Estimates for ideal, clean interfaces

surrogate r2SCAN+rVV10 predicts that cubic ZrW₂ (100) on top of triclinic HfZrO₄ (001) [baddeleyite (001)] (remark: this method failed a lab check: work of separation) has a work per unit area to separate the interface into two free surfaces of 2.9 J m-2.